# Approximate values from a learned model for real and hypothetical materials

We ran ML-r2SCAN+rVV10 on a-(Ta$_{2}$O$_{5}$)$_{0.398}$(Al$_{2}$O$_{3}$)$_{0.372}$(MgO)$_{0.23}$ (remark: a learned potential made the glass) and found that its density is 5.9 g/cm³.
When a-(In$_{2}$O$_{3}$)$_{0.587}$(ZrO$_{2}$)$_{0.159}$(SiO$_{2}$)$_{0.143}$(HfO$_{2}$)$_{0.111}$ is calculated with ML-r2SCAN+rVV10 (remark: a learned potential made the glass), the density is 6.5 g/cm³.
When a-Sr$_{9}$Te$_{59}$Se$_{32}$ is calculated with ML-r2SCAN+rVV10 (remark: a learned potential made the glass), the density is 5.3 g/cm³.
When amorphous Al4Si4W92 is calculated with ML-r2SCAN+rVV10 (remark: a learned potential made the glass), the density is 16.6 g/cm³.
When a-Ge$_{46}$Si$_{23}$Se$_{31}$ is calculated with ML-r2SCAN+rVV10 (remark: a learned potential made the glass), the density is 4.4 g/cm³.
When a-Si$_{0.6}$La$_{0.4}$O$_{0.415}$N$_{0.923}$ is calculated with ML-r2SCAN+rVV10 (remark: a learned potential made the glass), the density is 4.7 g/cm³.
When amorphous Fe$_{77}$Ti$_{17}$Ni$_{6}$ alloy is calculated with ML-r²SCAN (remark: a learned potential made the glass), the density is 7.2 g/cm³.
We ran ML-r2SCAN+rVV10 on amorphous Zr42La35N23 oxynitride with 48% N (remark: a learned potential made the glass) and found that its density is 5.7 g/cm³.
We ran ML-r²SCAN on amorphous Zr43Ni28P14W15 (remark: a learned potential made the glass) and found that its density is 8.7 g/cm³.
We ran ML-r2SCAN+rVV10 on amorphous Sr70Al23Si7 oxide (remark: a learned potential made the glass) and found that its density is 4.1 g/cm³.
When a-(Ta$_{2}$O$_{5}$)$_{0.328}$(TiO$_{2}$)$_{0.54}$(La$_{2}$O$_{3}$)$_{0.131}$ is calculated with ML-r2SCAN+rVV10 (remark: a learned potential made the glass), the density is 6.4 g/cm³.
When a-Ge$_{14}$As$_{25}$Te$_{61}$ is calculated with ML-r2SCAN+rVV10 (remark: a learned potential made the glass), the density is 5.3 g/cm³.
When a-Ge$_{36}$Te$_{32}$S$_{32}$ is calculated with ML-r2SCAN+rVV10 (remark: a learned potential made the glass), the density is 4.3 g/cm³.
We ran ML-r2SCAN+rVV10 on a-(SiO$_{2}$)$_{0.765}$(Na$_{2}$O)$_{0.117}$(Al$_{2}$O$_{3}$)$_{0.117}$ (remark: a learned potential made the glass) and found that its density is 2.3 g/cm³.
We ran ML-r2SCAN+rVV10 on a-(SiO$_{2}$)$_{0.486}$(Al$_{2}$O$_{3}$)$_{0.209}$(B$_{2}$O$_{3}$)$_{0.142}$(MgO)$_{0.162}$ (remark: a learned potential made the glass) and found that its density is 2.5 g/cm³.
When amorphous As25Ge37S33Se5 is calculated with ML-r2SCAN+rVV10 (remark: a learned potential made the glass), the density is 4.0 g/cm³.
When amorphous Zr73Fe13Al14 is calculated with ML-r²SCAN (remark: a learned potential made the glass), the density is 6.3 g/cm³.
We ran ML-r2SCAN+rVV10 on amorphous W76S24 oxide (remark: a learned potential made the glass) and found that its density is 4.9 g/cm³.
When amorphous Ta$_{85}$Sc$_{15}$ alloy is calculated with ML-r²SCAN (remark: a learned potential made the glass), the density is 13.9 g/cm³.
When a-Cu$_{61}$Ti$_{16}$Ni$_{9}$N$_{14}$ is calculated with ML-r²SCAN (remark: a learned potential made the glass), the density is 7.6 g/cm³.
When amorphous Ga23Ge43Se34 is calculated with ML-r2SCAN+rVV10 (remark: a learned potential made the glass), the density is 5.0 g/cm³.
We ran ML-r2SCAN+rVV10 on a-Ge$_{12}$Sb$_{20}$Se$_{68}$ (remark: a learned potential made the glass) and found that its density is 4.7 g/cm³.
When a-(SiO$_{2}$)$_{0.74}$(ZrO$_{2}$)$_{0.15}$(WO$_{3}$)$_{0.11}$ is calculated with ML-r2SCAN+rVV10 (remark: a learned potential made the glass), the density is 3.1 g/cm³.
We ran ML-r2SCAN+rVV10 on a-Si$_{0.48}$Zr$_{0.25}$Al$_{0.18}$Sr$_{0.09}$O$_{0.835}$N$_{0.656}$ (remark: a learned potential made the glass) and found that its density is 3.8 g/cm³.